rhombohedral CuAlO$_{2}$(01$\bar{1}$2) on a cubic SrS(100) substrate was studied in ML-r²SCAN+rVV10 with HSE06 band edges, where its valence band step from the substrate to the film equals -0.07 eV.
Within ML-HSE06, Ag$_{2}$SeO$_{4}$ (010) (Fddd) (from the bulk band edges) is found to have an ionization energy of 7.58 eV.
amorphous Te76Si15La9 oxide was studied in ML-r²SCAN+rVV10 (remark: a learned potential made the glass), where its density ρ equals 5.23 g/cm³.
CsKMgSnTe$_{2}$Se$_{2}$ (Pmma) (temperature: 300) was studied in ML-r²SCAN+rVV10, where its lattice contribution to the thermal conductivity at 300 K (directional average, single isotope per element, r2SCAN + BTE) equals 0.56 W m⁻¹ K⁻¹.
Within ML-r2SCAN, Pd5In3 on InAlAs2(001) is found to have a specific interfacial energy of 0.81 J/m^2.
La2ScIn (P4/mmm) was studied in ML-r2SCAN, where its estimated electronic band gap equals 0.00 eV.
Within ML-r²SCAN+rVV10, Sc$_{8}$N$_{8}$HI$_{8}$ (Pmm2) is found to have an estimated electronic band gap of 0.04 eV.
Within ML-r²SCAN with HSE06 band edges, InAs(110) covered by Hf$_{2}$Ga$_{3}$ (remark: this method failed a lab check) is found to have an n-type barrier height of -0.48 eV.
a-SiO$_{2}$/a-HfO$_{2}$ (oxide layer: 50% Ag + 50% Sr, 10.9×10¹⁴ cations/cm²) was studied in ML-r2SCAN (remark: a learned potential made the glass; this method failed a lab check; the HfO2 is largely crystalline), where its V$_{t}$ shift equals -1.169 V.
Ti$_{3}$PbO$_{8}$ (C222) was studied in ML-TASK, where its estimated electronic band gap equals 2.51 eV.
the interface between W(110) and zinc blende-structured BAs(110) was studied in ML-r²SCAN+rVV10 (remark: this method failed a lab check), where its work of separation equals 3.28 J/m^2.
amorphous Si$_{0.48}$Ge$_{0.38}$Al$_{0.14}$O$_{1.93}$ was studied in ML-r²SCAN+rVV10 (remark: a learned potential made the glass), where its per-atom formation energy equals -2.50 eV per atom.